# Learned estimates of DFT results for real and hypothetical materials (not first-principles results)

With ML-r2SCAN, we obtain for hexagonal CaAg3Al (space group P6_3/mmc) a cell volume per atom of 20.8 Å³ per atom. Calculations on a Rh (001)/Hf-terminated aluminium diboride-structured HfB2 (0001) stack with ML-r2SCAN+rVV10 (remark: this method failed a lab check) yield a work of adhesion (capped at twice the metal surface energy) of 6.1 J/m^2.